Machine-learning estimates for materials that may not exist (not calculations).

GeScSe$_3$ [No. 148] was studied in ML-DFT-HSE06, where its high-frequency dielectric constant equals 7.35. Within ML-r2SCAN with HSE06 band edges, interstitial H in Au2OSeF2 [R-3m] (in the growth that favours it most) (remark: further charges may be stable) is found to have a defect formation energy at mid-gap of 0.82 eV. Within ML-HSE06 + spin-orbit coupling, the indium phosphide/Al$_{0.5}$Ga$_{0.5}$As$_{0.5}$Sb$_{0.5}$ interface, (001) orientation, at the in-plane lattice constant of Al$_{0.5625}$Ga$_{0.4375}$Sb (remark: this method failed a lab check) is found to have a valence band step from the second layer to the first layer of -0.46 eV. Within ML-DFT-r2SCAN, Mo$_8$P$_5$ in contact with aluminum nitride (0001) is found to have an interfacial energy of 2.31 J/m^2. Within ML-r2SCAN+rVV10 with HSE06 band edges, neodymium oxysulfide (0001) covered by Zr$_5$Te$_4$(100), fit 2 (remark: this method failed a lab check; 4f levels left out) is found to have a barrier height Φ$_{Bn}$ of 0.67 eV. The (201) face of Ni$_2$AlGe$_3$ [No. 115] was studied in ML-DFT-r2SCAN, where its work function equals 4.65 eV. Within ML-r2SCAN+U, ordered CrBr$_{1.5}$Cl$_{1.5}$ [No. 146] is found to have an estimated energy gap of 1.97 eV. the Al$_{0.125}$Ga$_{0.875}$As$_{0.75}$Sb$_{0.25}$/Ga$_{0.6875}$Al$_{0.3125}$As interface, (001) orientation, at the in-plane lattice constant of GaAs was studied in ML-HSE06 + spin-orbit coupling (remark: this method failed a lab check), where its conduction band step from the first layer to the second layer equals 0.10 eV.